Machine-learning estimates, not calculations

crystal	method	remark	result
R-3m B6O(0001) on R-3 MgPdF6(01-12)	ML-estimated r²SCAN+rVV10	-	work of separation per unit area 5.37 J/m^2
Fm-3m Yb(111) on Cmcm CaPtO3(010)	ML-estimated r²SCAN+rVV10	this method failed a lab check: work of separation	work of separation per unit area 5.26 J/m^2
Cmcm NbB(111) on Pnma PdGe(011)	ML-estimated r²SCAN+rVV10	-	work of separation per unit area 2.98 J/m^2
PbI2(0001) [4H polytype]/KH(110)	ML-estimated r²SCAN+rVV10	-	work of separation per unit area 0.2 J/m^2
KMgH3(100)/Bi2Al4O9(001)	ML-estimated r²SCAN+rVV10	-	work of separation per unit area 0.45 J/m^2
CuScS2(11-20)/tetragonal GeO2(110)	ML-estimated r²SCAN+rVV10	-	work of separation per unit area 1.26 J/m^2
Pm-3m TmAu(110) on Cmcm ZrSi2(010)	ML-estimated r²SCAN+rVV10	-	work of separation per unit area 2.99 J/m^2
NbSb2(001)/c-BN(100)	ML-estimated r²SCAN+rVV10	this method failed a lab check: work of separation	work of separation per unit area 2.84 J/m^2
Hf2Si(211)/Ag(110)	ML-estimated r²SCAN+rVV10	-	work of separation per unit area 2.49 J/m^2
Im-3m W(110) on Fm-3m PbSe(100)	ML-estimated r²SCAN+rVV10	this method failed a lab check: work of separation	work of separation per unit area 2.46 J/m^2
ZrSiSe(001)/Sb2Se3(101)	ML-estimated r²SCAN+rVV10	this method failed a lab check: work of separation	work of separation per unit area 0.21 J/m^2
Ta2C(0001)/TaIr3(111)	ML-estimated r²SCAN+rVV10	-	work of separation per unit area 6.09 J/m^2
Mo3Ga(100)/NbC(100)	ML-estimated r²SCAN+rVV10	-	work of separation per unit area 3.03 J/m^2
Pm-3m NbRh3(110) on Cmcm HfGe2(001)	ML-estimated r²SCAN+rVV10	-	work of separation per unit area 3.72 J/m^2
NbAs(103)/Ni3C(11-23)	ML-estimated r²SCAN+rVV10	-	work of separation per unit area 3.13 J/m^2
Mg(0001) in contact with TaN-terminated Ta2N(10−11) (ε-Fe2N structure)	ML-estimated r²SCAN+rVV10	this method has passed no lab check, and failed one on pairs that react	interface separation energy 1.99 J/m^2
Ti(0001) in contact with VB(111) (CrB structure)	ML-estimated r²SCAN+rVV10	this method has passed no lab check, and failed one on pairs that react	interface separation energy 5.36 J/m^2
TaSb2(001)/BaTiF6(01-12)	ML-estimated r²SCAN+rVV10	this method failed a lab check: work of separation	work of separation per unit area 0.96 J/m^2
Ta6S(10-1)/ScB12(110)	ML-estimated r²SCAN+rVV10	-	work of separation per unit area 4.87 J/m^2
TaSe3(10-1)/MnPS3(001)	ML-estimated r²SCAN+rVV10	this method failed a lab check: work of separation	work of separation per unit area 0.2 J/m^2
PbF2(111)/Bi2Te2Se(0001)	ML-estimated r²SCAN+rVV10	-	work of separation per unit area 0.32 J/m^2
Fd-3m HfMo2(111) on P63/mmc Pm(0001)	ML-estimated r²SCAN+rVV10	-	work of separation per unit area 3.39 J/m^2
V2AlC(0001)/YI3(0001)	ML-estimated r²SCAN+rVV10	this method failed a lab check: work of separation	work of separation per unit area 0.8 J/m^2
P-3m1 AgScSe2(0001) on P-3m1 Nd2O2S(0001)	ML-estimated r²SCAN+rVV10	-	work of separation per unit area 1.04 J/m^2
Ti3SiC2(0001)/LaPt2(110)	ML-estimated r²SCAN+rVV10	-	work of separation per unit area 3.91 J/m^2
P21/m ZrSe3(001) on I-42d ZnGeP2(110)	ML-estimated r²SCAN+rVV10	-	work of separation per unit area 0.38 J/m^2
Fe(110)/TmTl(110)	ML-estimated r²SCAN+rVV10	-	work of separation per unit area 3.03 J/m^2
TaNi3(001)/AlPO4(0001)	ML-estimated r²SCAN+rVV10	this method failed a lab check: work of separation	work of separation per unit area 1.58 J/m^2
BaGeO3(001)/LaOS(201)	ML-estimated r²SCAN+rVV10	-	work of separation per unit area 0.7 J/m^2
P4/mbm Hf3Si2(110) on R-3 CaSnO3(0001)	ML-estimated r²SCAN+rVV10	this method failed a lab check: work of separation	work of separation per unit area 1.07 J/m^2
hexagonal Co(0001)/BaAg5(10-10)	ML-estimated r²SCAN+rVV10	-	work of separation per unit area 2.09 J/m^2
Cmcm YSi(010) on Pm-3m ScAl3(110)	ML-estimated r²SCAN+rVV10	-	work of separation per unit area 2.3 J/m^2